* weberite-type InNiNa2F7 [Pnma]: ML-r2SCAN+U and HSE06 clamped-ion dielectric permittivity ε(∞) 2.09
* YN(100) (Fm-3m) on a BP(111)B (F-43m) substrate: ML-r2SCAN+rVV10 with HSE06 band edges barrier height for holes going from the film to the substrate -0.80 eV
* scandium gallium oxide ScGaO3 [Pnma], O diffusion via vacancies, ion charge: -2, path: the easiest: ML-HSE06 on a learned potential's paths diffusion energy barrier 0.61 eV
* Sr2SiO4 [P21/c], Li incorporated on the Sr sublattice (Li_Sr): ML-HSE06 (remark: further charges may be stable) (0/-1) defect level above the top of the valence band 0.80 eV
* TiGeO4 [Cmmm], Cl interstitial (Cl_i): an ML model of the study of a defect (r2SCAN, against HSE06's band edges, with one trapped carrier's self-interaction removed) (remark: further charges may be stable) defect formation energy E_f (EF at midgap, most favorable chemical potentials) 7.13 eV
* Ge3O(11-23) [R-3c]: an ML model of the study of adsorption in HSE06+D4 (starting from r2SCAN's structures) ΔE_H* (HSE06+D4) -0.61 eV
* Pd-Ag-Au compound PdAg4Au [C2/m], Au–Ag antisite pair, charge: 0: ML-r²SCAN site-exchange energy for two neighboring atoms 0.05 eV
* SnRe2O6 [C2/c], neutral O vacancy, O-rich: ML-r²SCAN E_form 4.10 eV
* barium silver scandium sulfide BaAgScS3 [Cmcm], Ag_i migration, ion charge: 1, path: the easiest: ML-r2SCAN on a learned potential's paths diffusion energy barrier 0.36 eV
* junction between LaInO3 and YInO3, coherently strained to (001)-oriented BaSnO3: an ML model of a dielectric-dependent hybrid with spin–orbit coupling (remark: this method failed a lab check) barrier height for holes going from the first layer to the second layer 0.05 eV
* Sc-Zr-Ru compound Sc5ZrRu6 [Immm]: ML-r²SCAN estimated electronic band gap 0.00 eV
* Ca2N/Si(100) interface: ML-r²SCAN interface energy E_int 0.02 J/m2
* lithium molybdenum tungsten oxide Li32MoW7O40 [P-3m1]: ML-r2SCAN+U compression modulus 89 GPa
* LaAl0.75Y0.25O3/CaTi0.75Ge0.25O3 on KSbO3(001): an ML model of a dielectric-dependent hybrid with spin–orbit coupling (remark: this method failed a lab check) barrier height for holes going from the first layer to the second layer -0.01 eV
* CrPt [Cmmm], (100) surface: ML-PBEsol workfunction 4.86 eV
* Tc(10-10) (P63/mmc)/Ti3AlC(100) (Pm-3m): ML-r2SCAN+rVV10 (remark: this method failed a lab check) work of separation 4.48 J/m2
* Ce-Ni-In compound CeNi5In [P63/mmc], neutral missing Ni atom (v_Ni), nickel-rich environment: ML-r²SCAN E_form 0.85 eV
* I4/mmm Sr4P2O(001) on Cmcm CsCuO(010), fit 4: ML-r2SCAN+rVV10 with HSE06 band edges barrier height for holes going from the film to the substrate 1.26 eV
* ML SnS contacted by Cu(111): ML-r2SCAN+rVV10 Wad (unrelaxed) 1.05 J/m2
* Ti4Zn3GaCo5Cu4 [P-4m2]: ML-r²SCAN rigidity modulus 69 GPa
* Sc2Se2S [C2/m], interstitial Cu: an ML model of the study of a defect (r2SCAN, against HSE06's band edges) (remark: further charges may be stable) defect formation energy E_f (EF at midgap, most favorable chemical potentials) -0.03 eV
* cadmium titanium oxide Cd3TiO5 [P4/nmm]: ML-r²SCAN εs 20.8
* FeCo2Ni [I-4m2], (101) surface: ML-RPBE S adsorption energy (RPBE) -1.89 eV
* Mg2Au3 [Fdd2]: ML-r²SCAN Drude plasma energy ħΩ_p 5.66 eV
* NbSn2/O-terminated diamond(110) interface: ML-r²SCAN interface energy E_int -1.24 J/m2
* amorphous Ti0.69Te0.31O2: ML-r2SCAN with HSE06's shift (remark: a learned potential made the glass; this method failed a lab check) estimated Eg (Tauc) 3.69 eV
* amorphous H55Hf45 (density 1.882 g/cm³): ML-r2SCAN+rVV10 (remark: a learned potential made the glass) Young's modulus 118 GPa
* LaFe2 [Fd-3m]: ML-PBEsol with spin–orbit coupling room-temperature resistivity 65 μΩ·cm
* indium aluminum arsenide In2AlAs3 [Cmc21]: ML-r²SCAN lattice contribution to the thermal conductivity at 300 K (directional average, single isotope per element, r2SCAN + BTE) 14.8 W/m-K
* Cu3SnP4O16 [Pm], neutral missing O atom (v_O), oxygen-rich environment: ML-r²SCAN E_form 1.10 eV
* Tl3LaRh2S6 [C2/m]: ML-HSE06 estimated electronic band gap 0.89 eV
* Hf [P6/mmm], dilute Zn solute: ML-r²SCAN solution energy relative to the elemental solute 0.07 eV